ML-r2SCAN+rVV10 with HSE06 band edges predicts that Al on Cd's site in LiCdAgSnTe4 (P-1) (in the growth that favours it most) (remark: further charges may be stable) has a formation energy with Fermi level at valence band top (charge 0) of 0.96 eV.